NaLiO [C2/m]'s ML-estimated Poisson's ratio σ is 0.23.

TiFeAs [Fm-3m]'s ML-estimated Poisson's ratio σ is 0.27.